Machine-learning estimates for materials that may not exist

RbCaCeH6 (#163); ML-r2SCAN+U; hole DOS effective mass: 24.7 m₀
MgNiGeF6 (#102); ML-r2SCAN+U; hole DOS effective mass: 4.9 m₀
K7RbZnNi7F24 (#4); ML-r2SCAN+U; hole DOS effective mass: 14.1 m₀
Ba8HfSn7O24 (#139); ML-DFT (r2SCAN); hole DOS effective mass: 5.1 m₀